Rough figures, taken from calculations and perturbed at random.

For interstitial tin diffusion in hexagonal SiC (P6₃mc, 4H, +2 charge state), the approximate DFT (r2SCAN) upper limit of the migration energy for three-dimensional diffusion is about 3.9 eV.
In approximate hybrid DFT (HSE06), the change in the band discontinuities ΔEv and ΔEc (In₀.₅Al₀.₅As minus InP) associated with Ga in place of Al or In at the interface of In0.5Al0.5As on InP(001) (1.43×10¹⁴ per cm²) is -0.01 eV.
In the case of the B_Si–B_C pair in 3C-SiC, the (0/1-) charge transition level above the VBM from approximate hybrid DFT (HSE06) is 1.30 eV.
In approximate DFT (r2SCAN), the lowest energy found at a separation of 4.54 Å relative to the nearest-neighbor pair (charge state -2) associated with the Zn_Ga–C_N pair in wurtzite GaN is about -0.37 eV.
For Mg(OH)2 on GaS (remark: this method failed a lab check: barrier for holes), we find the approximate r2SCAN+rVV10 with HSE06 band edges VBM of the bottom layer relative to the top layer to be -1.13 eV.
The predicted VBM of the film relative to the substrate for I4/mmm Rb2CaH4(001) on I4/mmm CaO2(001), using approximate r2SCAN+rVV10 with HSE06 band edges, is 0.7 eV.
